Properties predicted by machine learning for possibly hypothetical materials (not calculations):

When Mn₇AlPo₁₄S₂ (space group Cm) is calculated with ML-HSE06+D3, the ΔE_f is -0.31 eV/atom.
When the interface between titanium nitride (001) and magnesium diboride (101̄1) is calculated with ML-r²SCAN+rVV10 (remark: this method failed a lab check), the work of separation is 1.66 J/m2.
We ran ML-r²SCAN+rVV10 with HSE06 band edges on Bi(0001) on SrO(001) (rock salt structure) and found that its electron injection barrier is 3.16 eV.
We ran ML-r²SCAN with hybrid band edges on amorphous Ta0.7Hf0.3O2.35 on monolayer MoSe2 (remark: a learned potential made the glass; this method failed a lab check) and found that its CBM of Ta₀.₇Hf₀.₃O₂.₃₅ relative to MoSe₂ is 0.93 eV.
When the thallium potassium selenide TlKSe₂ (space group I4/mcm) is calculated with ML-r2SCAN meta-GGA, the ε_elec from r2SCAN is 6.47.
We ran ML-HSE06 hybrid DFT on LaIn(PO4)2 (space group P-3) and found that its high-frequency relative permittivity is 2.98.
We ran ML-HSE06 hybrid DFT on RbCrP₂Se₂S₅ (space group C2) and found that its ΔE_f is -0.67 eV/atom.
When the (11-20) surface of NaBr (space group P63mc) (from the bulk band edges) is calculated with ML-r²SCAN+rVV10, the VBM depth below vacuum is 6.93 eV.